Machine-learning estimates, not calculations

a V(110)/FeCo(110) stack was studied in surrogate r2SCAN+rVV10, where its ideal work of separation equals 5.58 J/m².
a LiZn(111)/CoGa3(111) stack was studied in surrogate r2SCAN+rVV10, where its ideal work of separation equals 1.86 J/m².